MnAcFrGe3Se10(100) slab (space group Cmcm, no. 63) / ML-r2SCAN+rVV10 / γ_surf: 0.25 J m-2
β-AlGa0.75In0.25O3/β-Ga1.75In0.25O3 interface grown on β-Al0.5Ga1.5O3(010) / an ML model of a dielectric-dependent hybrid+SOC (remark: this method failed a lab check) / conduction-band offset (β-In0.25Ga1.75O3 minus β-AlIn0.25Ga0.75O3): -0.88 eV
glassy ZrO2–Al2O3–TiO2 (83 mol% ZrO2, 6.4 mol% Al2O3, 10.6 mol% TiO2) / ML-r2SCAN with HSE06's shift (remark: a learned potential made the glass; this method failed a lab check) / estimated Eg (Tauc): 4.55 eV
CuLi6Ba3PS7 (space group P213, no. 198) / ML-r2SCAN / static εr: 12.7
Ag8Si2P(111) slab (space group C2/m, no. 12) / ML-RPBE / OH adsorption energy using the revised PBE functional of Hammer, Hansen and Nørskov: -0.21 eV
Ta2V2Ru intermetallic (space group I4/mmm, no. 139), (110) slab / an ML model of the study of adsorption in HSE06 (starting from r2SCAN's structures) / HSE06 ΔE_ads(H): -1.21 eV
Cd5TeS4 (space group F222, no. 22), temperature: 300 / ML-r2SCAN / direction-averaged phonon thermal conductivity of the isotopically pure crystal at 300 K from the Boltzmann transport equation with r2SCAN: 3.5 W/(m·K)
amorphous Sn41Zr27Ga17Zn15 oxide / ML-r2SCAN+rVV10 (remark: a learned potential made the glass) / Young's modulus: 125 GPa